Properties predicted by machine learning (not simulated directly)

Ca-Ag-Al compound CaAg₁₀Al₂ (No. 69)
functional: ML-r2SCAN meta-GGA
formation energy: -0.10 eV/atom

Ti₄O₇ (tetratitanium heptaoxide) (No. 12)
functional: ML-r2SCAN+U
formation energy: -3.26 eV/atom

Ta-V-Hf compound TaVHf₄ (No. 1)
functional: ML-r2SCAN meta-GGA
formation energy: 0.05 eV/atom

CoFe₇ZnSi₂Ge (No. 69)
functional: ML-r2SCAN meta-GGA
formation energy: -0.10 eV/atom